Approximate values from a learned model:

| crystal | symmetry | method | interband contribution to ε2 at 5 eV |
|---|---|---|---|
| Ca4PdCu | I41/amd | ML-r2SCAN | 3.16 |
| La3ZrBeZn3 | Cmmm | ML-r2SCAN | 5.89 |
| Mg3Au2In3 | P-62m | ML-r2SCAN | 2.11 |
| Cu3Li | Pmmm | ML-r2SCAN | 4.92 |